Surrogate-model predictions

crystal & system & theory & binding energy for Te$_\text{C}^{0}$ + C$_\text{i}^{-}$ ⇌ (Te$_\text{C}$–C$_\text{i}$)$^{-}$ (positive = bound) [eV] \\
\hline
4H-SiC & tellurium–carbon defect pair (Te$_\text{C}$–C$_\text{i}$) & ML-estimated HSE06 & 1.78 \\